ML estimates for known or invented materials (not calculations)

At the ML-r2SCAN with HSE06's shift level, Nb0.54Hf0.38Sc0.08OxNy glass (N/(N+O) = 0.5) (remark: a learned potential made the glass; this method failed a lab check) shows an estimated Tauc gap of 2.9 eV. At the ML-r2SCAN with HSE06's shift level, Ge38Se24Sn13Te25 glass (remark: a learned potential made the glass; this method failed a lab check) shows an estimated Tauc gap of 0.5 eV. At the ML-r2SCAN with HSE06's shift level, Hf33In18S49 glass (remark: a learned potential made the glass; this method failed a lab check) shows an estimated Tauc gap of 2.2 eV. According to ML-r2SCAN with HSE06's shift, amorphous Cu93La7 oxide (remark: a learned potential made the glass; this method failed a lab check) has an estimated Tauc gap of 3.2 eV. According to ML-r2SCAN with HSE06's shift, Ge47Sb14Ti39 glass (remark: a learned potential made the glass; this method failed a lab check) has an estimated Tauc gap of 1.9 eV. According to ML-r2SCAN with HSE06's shift, Hf0.42Al0.38Zr0.2O1.81 glass (remark: a learned potential made the glass; this method failed a lab check) has an estimated Tauc gap of 5.5 eV. According to ML-r2SCAN with HSE06's shift, amorphous Al49Mg40Ti11 oxide (remark: a learned potential made the glass; this method failed a lab check) has an estimated Tauc gap of 4.5 eV. According to ML-r2SCAN with HSE06's shift, Ge42S31Te14Zr13 glass (remark: a learned potential made the glass; this method failed a lab check) has an estimated Tauc gap of 0.8 eV. According to ML-r2SCAN with HSE06's shift, amorphous Si72B28 oxynitride with 32% N (remark: a learned potential made the glass; this method failed a lab check) has an estimated Tauc gap of 5.4 eV. According to ML-r2SCAN with HSE06's shift, Ga21In13Te66 glass (remark: a learned potential made the glass; this method failed a lab check) has an estimated Tauc gap of 0.8 eV. According to ML-r2SCAN with HSE06's shift, non-crystalline Ag43Sb33Zn24 (remark: a learned potential made the glass; this method failed a lab check) has an estimated Tauc gap of 1.0 eV. According to ML-r2SCAN with HSE06's shift, amorphous Al38B35Mg18Si9 oxynitride with 26% N (remark: a learned potential made the glass; this method failed a lab check) has an estimated Tauc gap of 5.3 eV. At the ML-r2SCAN with HSE06's shift level, La0.59Hf0.31Pb0.1O1.605 glass (remark: a learned potential made the glass; this method failed a lab check) shows an estimated Tauc gap of 4.0 eV. At the ML-r2SCAN with HSE06's shift level, Zr0.77Y0.23OxNy glass (N/(N+O) = 0.2) (remark: a learned potential made the glass; this method failed a lab check) shows an estimated Tauc gap of 3.6 eV. At the ML-r2SCAN with HSE06's shift level, amorphous Ti72Hf15Nb13 oxide (remark: a learned potential made the glass; this method failed a lab check) shows an estimated Tauc gap of 4.1 eV. According to ML-r2SCAN with HSE06's shift, amorphous Hf70La23Si7 oxynitride with 35% N (remark: a learned potential made the glass; this method failed a lab check) has an estimated Tauc gap of 3.6 eV. According to ML-r2SCAN with HSE06's shift, Al0.44La0.37Sr0.19OxNy glass (N/(N+O) = 0.16) (remark: a learned potential made the glass; this method failed a lab check) has an estimated Tauc gap of 3.9 eV. According to ML-r2SCAN with HSE06's shift, Al0.62Ti0.28Si0.1O1.69 glass (remark: a learned potential made the glass; this method failed a lab check) has an estimated Tauc gap of 4.4 eV. At the ML-r2SCAN with HSE06's shift level, Al0.57Ba0.23Si0.16La0.04O1.465 glass (remark: a learned potential made the glass; this method failed a lab check) shows an estimated Tauc gap of 5.9 eV. According to ML-r2SCAN with HSE06's shift, Zr0.89La0.11O1.945 glass (remark: a learned potential made the glass; this method failed a lab check) has an estimated Tauc gap of 5.1 eV. At the ML-r2SCAN with HSE06's shift level, amorphous B36Si32Ba32 oxynitride with 19% N (remark: a learned potential made the glass; this method failed a lab check) shows an estimated Tauc gap of 5.2 eV. According to ML-r2SCAN with HSE06's shift, Hf0.57Zr0.26Si0.09Ta0.08O2.04 glass (remark: a learned potential made the glass; this method failed a lab check) has an estimated Tauc gap of 5.2 eV. According to ML-r2SCAN with HSE06's shift, W0.44Sc0.28Ba0.16Al0.12O2.08 glass (remark: a learned potential made the glass; this method failed a lab check) has an estimated Tauc gap of 4.5 eV. According to ML-r2SCAN with HSE06's shift, amorphous P16Te74S10 (remark: a learned potential made the glass; this method failed a lab check) has an estimated Tauc gap of 0.5 eV.